Surrogate-model predictions

| Compound | Space group | Case | Theory | Remark | Result |
|---|---|---|---|---|---|
| zinc-blende SiGe | - | nearest-neighbour configuration of As substituting for Si and Pt substituting for Si, an ordered alloy | ML-estimated HSE06 | shallow levels aren't counted | transition level above valence band (+1/0) 0.33 eV |
| 4H-SiC | - | Te at a site normally held by C paired with P substituting for Si at nearest-neighbour distance | ML-HSE06 | shallow levels aren't counted | position of the +1/0 level above the VBM 3.1 eV |
| ferroelectric orthorhombic HfO2 | - | one C atom in place of a host O atom as a nearest neighbour of Re on the Hf sublattice | estimated HSE06 | shallow levels aren't counted | -2/-3 ionization level above the VBM 4.98 eV |
| HfZrO4 | Pc | Te in place of one O atom paired with a Li interstitial, an ordered alloy | surrogate HSE06 | shallow levels aren't counted | energy of the +3/+1 transition above the valence band top 1.88 eV |
| zinc-blende GaAs | F-43m | F_As-Cl_i pair | ML-HSE06 | shallow levels aren't counted | +1/-1 ionization level above the VBM 1.11 eV |
| C | Fd-3m | F on C's site next to In on C's site | ML-estimated HSE06 | shallow levels aren't counted | (+1/0) level measured from the valence band maximum 1.66 eV |
| bulk 2H-WS2 | - | P at a W site paired with Ti at a W site | surrogate HSE06 | shallow levels aren't counted | transition level above valence band (-2/-3) 1.26 eV |
| α-Al2O3 | - | Sr in place of one Al atom next to substitutional Y on the Al sublattice | ML-estimated HSE06 | shallow levels aren't counted | thermodynamic charge transition level (0/-1) from the valence band 1.3 eV |
| wurtzite GaN | - | nearest-neighbour pair of the As_Ga substitutional defect and the K interstitial | ML-HSE06 | shallow levels aren't counted | (+3/+1) level measured from the valence band maximum 1.86 eV |
| β-Ga2O3 | - | nearest-neighbour pair of substitutional Mo on the Ga site and a vacancy left by a missing Ga atom | surrogate HSE06 | shallow levels aren't counted | +2/+1 thermodynamic level (from VBM) 0.95 eV |
| bixbyite Y2O3 | - | Mo on Y's site next to Ti on Y's site | estimated HSE06 | shallow levels aren't counted | thermodynamic +4/+3 level above the valence band 1.65 eV |
| wurtzite AlN | - | nearest-neighbor pair of an Al vacancy and Li substituting for Al | ML-estimated HSE06 | shallow levels aren't counted | location of ε(-4/-5) above the valence band edge 3.8 eV |